Every entry in this file is a machine-learned estimate of what the listed functional would return, not a calculated or measured result. Some random noise has been added.

ML-HSE06 predicts the neutral-pair binding energy for zinc-blende ZnTe with the Au interstitial sitting right next to one Li atom in place of a host Zn atom to be 1.4 eV.
Property: association energy (energy released on pairing, with all species neutral); system: the first-neighbour pair formed by an interstitial N atom and the Ge-on-Mg substitution in MgO; ML-HSE06 value: about 4.2 eV.
Based on ML-HSE06, the pair binding energy (neutral charge states, negative if unbound) for interstitial Co as a nearest neighbour of an empty Sc lattice site in Sc2O3 is estimated at about 8.90 eV.
Note on Te on the Sb sublattice in the first coordination shell of Ru at an interstitial site in GaSb (F-43m): binding energy (neutral pair relative to its separate neutral parts, positive if bound) with ML-HSE06 is 0.4 eV.
Property: neutral-pair binding energy (positive when the pair is more stable than its separate neutral parts); system: the first-neighbour pair formed by substitutional Sb on the As site and the Bi-on-As substitution in zinc-blende AlAs; ML-HSE06 value: -0.1 eV.
ML-HSE06 puts the pair stabilization energy (energy saved by combining two neutral defects into a neutral complex) for one Si atom in place of a host O atom next to a single H atom replacing O in SrTiO3 (I4/mcm) at -0.7 eV.
The ML-HSE06 number for the defect-pair binding energy (all species neutral, positive for attraction) of BN (P63/mmc) with the H_N substitutional defect sitting right next to one Ni atom in an interstitial position is about 6.05 eV.
Estimated pair dissociation energy (energy needed to split the neutral pair into isolated neutral defects) for zinc-blende GaAs with Mn at an interstitial site sitting right next to interstitial Hf (ML-HSE06): about 1.47 eV.
According to ML-HSE06, the pair binding energy (neutral charge states, negative if unbound) for a complex of Ti occupying one Zn site and a single Na interstitial at nearest-neighbour separation in ZnSe equals 0.43 eV.
